Within ML-r²SCAN+rVV10, the FeSi(100)/HoN(100) interface (remark: this method failed a lab check) is found to have a work of separation per unit area of 2.2 J/m^2.